# A fitted model's guesses for materials that may not exist

Crystal & Symmetry & System & Theory & Remark & Result \\
\hline
Zn$_{2}$Mg$_{2}$O$_{2}$SeS & P1 & selenium vacancy (V$_{\mathrm{Se}}$) & ML-r²SCAN with HSE06 band edges & further charges may be stable & transition level above valence band (0/-1) 3.25 eV \\
I4/mcm Mo$_{2}$B (101)/Pa-3 RuS$_{2}$ (100) stack & - & - & ML-r²SCAN+rVV10 with HSE06 band edges & this method failed a lab check & electron barrier 0.14 eV \\
P63/mcm Zr5Si3(10-11) on P-3m1 HfS2(0001) & - & - & ML-r²SCAN+rVV10 & this method failed a lab check & work of separation 1.66 J/m² \\
AuPd$_{4}$Mg & Cmmm & (131)-oriented surface & ML-RPBE & - & adsorption energy of COOH by RPBE -0.65 eV \\
Fm-3m Ir (111)/Fdd2 PtF$_{4}$ (110) stack & - & - & ML-r²SCAN+rVV10 with HSE06 band edges & this method failed a lab check & electron barrier 1.33 eV \\
amorphous La$_{0.46}$Si$_{0.39}$P$_{0.15}$O$_{x}$ & - & - & ML-r²SCAN with HSE06's shift & a learned potential made the glass; this method failed a lab check & estimated Tauc gap 6.41 eV \\
FeKCsBr$_{4}$ & P-1 & - & ML-DFT-HSE06 & - & estimated band gap 3.54 eV \\
vacancy-ordered double perovskite RuCs$_{2}$Br$_{6}$ & - & - & ML-r²SCAN+rVV10 & - & hole mass 4.9 m_e \\
AsPO$_{5}$ & P2$_{1}$2$_{1}$2$_{1}$ & - & ML-DFT-r2SCAN & - & mean linear thermal expansion at 300 K 5.2 ppm/K \\
a-Nb$_{0.9}$Zn$_{0.1}$O$_{2.35}$/GaN gate stack & - & - & ML-r²SCAN with hybrid band edges & a learned potential made the glass; this method failed a lab check & electron barrier 0.84 eV \\
R-3m PtCoO$_{2}$ (0001)/P6$_{3}$/m Si$_{3}$N$_{4}$ (10-10) stack & - & - & ML-r²SCAN+rVV10 with HSE06 band edges & this method failed a lab check & electron barrier 3.96 eV \\
Rh$_{5}$PdV$_{2}$ & I4/mmm & neutral palladium vacancy (Vac$_{\mathrm{Pd}}$), Pd-rich & ML-DFT-r2SCAN & - & formation energy 2.16 eV \\
amorphous Ge–As–Se (17 at.% Ge, 8 at.% As and 75 at.% Se) & - & - & ML-DFT-r2SCAN & a learned potential made the glass & static dielectric constant 8.3 \\
GaThSe & P2$_{1}$/m & - & ML-r²SCAN+rVV10 & - & estimated band gap 0.00 eV \\
TiNi$_{2}$Ga/Ge (111) contact & - & - & ML-DFT-r2SCAN & - & interface energy 0.49 J/m² \\
β-Al0.75In0.25GaO3/β-Al1.25Ga0.75O3 on β-Al0.25In0.25Ga1.5O3(010) & - & - & an ML model of a dielectric-dependent hybrid+SOC & this method failed a lab check & electron barrier from the first layer into the second 0.73 eV \\